Estimates, from a fitted model

compound | ML-estimated volume per atom [Å³/atom]
Te7H3IFNO3, 21.8
Rb2P2PbO7, 16.38
Na4ZnF5, 12.46
Nd2Te3MoS12 (Pnma), 24.5
CsNb3(TeO6)2, 15.41
SbC2N10H3, 12.64
Fe4CdPSi2, 12.47
RbP2H4IrO9, 11.85
Eu2Fe5ClO9, 13.28
Rb9Bi13Se24, 31.9
Sr3HfIr2O9, 12.90
NiTa2S3.95Te0.05, 17.43
Ca3Eu2B4O12, 11.69
In2Mo3N, 15.66
calcium tetraborate, 8.16
Ba2BN2Cl, 23.0
Na5BiC4S12, 22.3
Ca3Ta2Ti3Bi2O17, 12.60
GaHfNi, 15.41
InBi2Se2Cl3O7, 18.27
Ba2LaTa3O11, 14.52
BaCaHfZrO6, 13.90
Sr4Al6SO12 (I-43m), 17.04
CuFeI4, 33.7